Calculated results with some random noise added

Crystal  Symmetry  System  Method  Remark  Result
Y2O3  -  interstitial As [+3], bixbyite  approximate r2SCAN  -  migration energy (in all three dimensions) 1.9 eV
MgO  Fm-3m  In_Mg–V_Mg pair [-1], rock-salt  approximate r2SCAN  -  migration barrier (in all three dimensions) 2.71 eV
diamond  -  O on the C sublattice paired with Be substituting for C at nearest-neighbour distance  approximate HSE06  -  -1/-2 thermodynamic level (from VBM) 4.33 eV
silicon  -  S_Si substitutional defect in the first coordination shell of one N atom in place of a host Si atom  approximate HSE06  -  binding energy when E_F lies at the conduction band's bottom 2.69 eV
α-GaN  -  extra, interstitial H atom beside Ge at a Ga site  approximate HSE06  -  E_B (neutral) 1.63 eV
4H-SiC  -  Ga_Si substitutional defect and substitutional As on the Si site side by side  approximate HSE06  -  neutral binding energy 3.4 eV
bulk 2H-WS2  -  C replacing a S atom next to a S vacancy  approximate HSE06  -  binding energy of the pair in charge state -1 0.89 eV
BN  -  Li(i)^+1, zinc-blende  approximate HSE06  -  kinetic barrier to long-range diffusion (in all three dimensions) 1.8 eV
germanium  -  complex of the C-on-Ge substitution and Ga at a site normally held by Ge at nearest-neighbour separation  approximate HSE06  -  pair binding energy for a Fermi level at the conduction band's bottom 0.52 eV
zinc-blende GaSb  -  Be in place of one Ga atom next to Ga replacing a Sb atom  approximate HSE06  Ga_Sb(0) may not be converged  binding energy, neutral complex from neutral partners -0.06 eV
zinc-blende GaAs  -  vacancy-assisted Sn on Ga sites (with V_Ga) with charge -2  approximate HSE06  -  diffusion barrier (in all three dimensions) 1.79 eV
wurtzite ZnO  -  Al_Zn-Li_Zn complex  approximate HSE06  a level of Li_Zn(0) may be missing; Li_Zn probably holds its hole too weakly here  binding energy with pair and constituents neutral 2.91 eV